# Surrogate-model predictions (not calculations)

Bi$_3$S$_5$ in P2$_1$/m | ML-r²SCAN+rVV10 | formation energy per atom: -0.37 eV per atom
Ti(0001)/RuSi(110) stack | ML-r²SCAN+rVV10 (remark: this method failed a lab check) | separation work: 4.68 J m⁻²
PbPtO2 in Imma | ML-r2SCAN (remark: without LO-TO splitting) | ω$_{max}$(Γ): 643 cm^-1
RhSbP in P2$_1$/c, Si incorporated on the P sublattice | ML-HSE06 (remark: further charges may be stable) | acceptor ionization energy (0/-): 0.00 eV
ZnZrTa$_2$O$_8$ in P$\bar{1}$ | ML-r²SCANh (remark: without LO-TO splitting) | ω$_{max}$(Γ): 879 cm^-1
amorphous Sb71Si29 oxide | ML-r²SCAN+rVV10 (remark: a learned potential made the glass) | formation energy: -1.84 eV per atom
TeZnP$_7$ in P1 | ML-r2SCAN | ε$_∞$: 10.7
glassy 73.4SiO$_2$–26.6B$_2$O$_3$ (mol%) | ML-r²SCAN with HSE06's shift (remark: a learned potential made the glass; this method failed a lab check) | predicted Tauc gap: 8.22 eV